Approximate values from a learned model for materials that may not exist (not first-principles results)

Ta4Nb5W2 in P-1 by ML-r2SCAN → E_f -0.01 eV/atom
Al20BGd11O48 in F222 by ML-r2SCAN → E_f -3.47 eV/atom
Ca3Ga3Ge2Mn in P-62m by ML-r2SCAN → E_f -0.53 eV/atom
PSc4SiTe2 in P2/m by ML-r²SCAN+D4 → E_f -1.35 eV/atom